Estimates, from a fitted model

Columns: ML-estimated thermal conductivity [W/m·K]; ML-estimated melting point [K]
Cs0.95K0.05Cl: 0.73 891
Sb3.1P0.9: 5.0 773
NaB5H2O9: 2.27 769
chromium dinitride: 56 1895
ScYRb2F8: 1.90 1212
Mo3Cu2InO12: 2.01 1229
TiCoSb0.8Sn0.2: 12.6 1695
Ba0.4Sr0.6SnO3: 3.66 2082